# Machine-learning estimates (not first-principles results)

YSc3C2S2 in P3m1, no. 156 by ML-r²SCAN => εs 42.1
crystalline NiN gate on HfO2, interfacial oxygen 2 nm⁻² by ML-r²SCAN (remark: a learned potential made the glass; this method failed a lab check) => effective gate work function φm,eff 4.87 eV
GeSiO4 in P3121, F on O's site by ML-r2SCAN with HSE06 band edges (remark: further charges may be stable) => (0/+) level relative to the valence band maximum 4.32 eV
amorphous HfO2/La2O3-doped TiO2 (12.1 mol% HfO2 and 9.9 mol% La2O3) by ML-r²SCAN (remark: a learned potential made the glass) => low-frequency dielectric constant 28.2